ML-r²SCAN+rVV10 predicts that bilayer ZrSeS (remark: this method failed a lab check) has a reversible work of separation per unit interface area of 0.28 J m-2.

ML-r²SCAN with HSE06 band edges gives Zr_{Er} in ErLiS2 in Pnma, no. 62 (in the growth that favours it most) (remark: further charges may be stable) a defect formation enthalpy with the Fermi energy at midgap of -0.2 eV.